These calculated values have been blurred a little, so none is exact

crystal & symmetry & system & method & result \\
\hline
h-BN & P63/mmc & one H atom in an interstitial position and a vacancy left by a missing N atom side by side & approximate HSE06 & complex binding energy for total charge 0 3.38 eV \\
rock-salt MgO & - & B on Mg's site next to Ga on Mg's site & approximate HSE06 & energy lowering upon pairing, B_Mg(+1) + Ga_Mg(+1) → B_Mg–Ga_Mg(+2) -0.09 eV \\